Surrogate-model predictions for known or invented materials (not calculations):

Calculations on interstitial Cu in PtS [P42/m] (in the growth that favours it most) with ML-r2SCAN with HSE06 band edges (remark: further charges may be stable) yield a formation energy (EF = Eg/2) of 1.09 eV.